Surrogate-model predictions

formula	method	remark	work of separation W_sep [J m-2]
orthorhombic BaPdS₂(110)/cubic SrF₂(110) stack	ML-predicted r2SCAN+rVV10	-	0.64
tetragonal ZrH₂(101)/rock-salt PaAs(100) stack	ML-predicted r2SCAN+rVV10	-	1.66
hexagonal Hf₅Si₃(0001)/cubic GaAs(111)B stack	ML-predicted r2SCAN+rVV10	this method failed a lab check: work of separation	2.98
Pm-3m Ba3SnO(100) on P21/c Pb2O3(10-1)	ML-predicted r2SCAN+rVV10	this method failed a lab check: work of separation	2.37
rhombohedral Ni₃C(011̄2)/tetragonal Sn(110) stack	ML-predicted r2SCAN+rVV10	-	3.09
orthorhombic PbBr₂(001)/hexagonal BaAgSb(0001) stack	ML-predicted r2SCAN+rVV10	-	0.77
Imm2 Cu2GeTe3(010) on I-42d MgGeP2(100)	ML-predicted r2SCAN+rVV10	this method failed a lab check: work of separation	0.78
orthorhombic Na₂PtO₂(011)/orthorhombic CuSbS₂(001) stack	ML-predicted r2SCAN+rVV10	-	0.64
CsCl-type TmTl(111)/rhombohedral Y₂C(0001) stack	ML-predicted r2SCAN+rVV10	-	1.99
fluorite-type NiSi₂(110)/cubic SrMg(100) stack	ML-predicted r2SCAN+rVV10	-	1.87
Pm-3m LiTl(110) on Cmc21 BaZnF4(010)	ML-predicted r2SCAN+rVV10	this method failed a lab check: work of separation	0.67
P-3m1 TiTe2(0001) on P6/mmm HfB2(0001)	ML-predicted r2SCAN+rVV10	-	2.22
rhombohedral La₂GeI₂(0001)/tetragonal Cu₂S(102) stack	ML-predicted r2SCAN+rVV10	-	0.26
tetragonal Hf₅Te₄(100)/orthorhombic PbO(100) stack	ML-predicted r2SCAN+rVV10	this method failed a lab check: work of separation	0.24
tetragonal Si₃Ge(110) [diamond structure (100)]/cubic SrTiO₃(100) stack	ML-predicted r2SCAN+rVV10	-	1.83
Pm-3m KMgF3(100) on P-3m1 Mg3Sb2(0001)	ML-predicted r2SCAN+rVV10	-	0.66
cubic PtAl(111)/cubic LaPb₃(100) stack	ML-predicted r2SCAN+rVV10	-	2.48
Imma Zn2SnO4(010) [spinel (110)] on R-3 Ba2BiSbO6(11-20)	ML-predicted r2SCAN+rVV10	-	1.61
Fd-3m YIr2(110) on Fm-3m Pd(110)	ML-predicted r2SCAN+rVV10	-	4.81
tetragonal Ta₂B(001)/tetragonal AgLaOS(102) stack	ML-predicted r2SCAN+rVV10	this method failed a lab check: work of separation	2.28
hexagonal Nb₃S₄(101̄0)/tetragonal Bi₂O₂Se(103) stack	ML-predicted r2SCAN+rVV10	this method failed a lab check: work of separation	1.36
orthorhombic Pt₃Ge₂(100)/cubic SnTe(111) stack	ML-predicted r2SCAN+rVV10	this method failed a lab check: work of separation	1.34
tetragonal Nb₅Ge₃(110)/tetragonal Ta₅Si₃(110) stack	ML-predicted r2SCAN+rVV10	-	5.84
orthorhombic Na₂PtO₂(010)/cubic SnTe(100) stack	ML-predicted r2SCAN+rVV10	-	0.71
monoclinic LaNbO₄(110)/wurtz-stannite Cu₂CdSiS₄(010) stack	ML-predicted r2SCAN+rVV10	-	0.61
body-centered tetragonal In(101)/α-SnWO₄(010) stack	ML-predicted r2SCAN+rVV10	this method failed a lab check: work of separation	0.35
P63/mmc CuS(0001) on P63/mmc NiSb(0001)	ML-predicted r2SCAN+rVV10	-	2.9
Pm-3m SrHg(111) on Pm-3m LaSn3(100)	ML-predicted r2SCAN+rVV10	-	1.47
hexagonal MoN(101̄0)/tetragonal TiAl(001) stack	ML-predicted r2SCAN+rVV10	-	5.49
hexagonal Nb₃S₄(112̄0)/hexagonal Mg₃BN₃(101̄2) stack	ML-predicted r2SCAN+rVV10	this method failed a lab check: work of separation	2.04
tetragonal Ti₂N(111)/orthorhombic InPO₄(112) stack	ML-predicted r2SCAN+rVV10	this method failed a lab check: work of separation	2.84
cubic PdCu₃(110)/tetragonal CoPt(100) stack	ML-predicted r2SCAN+rVV10	-	4.49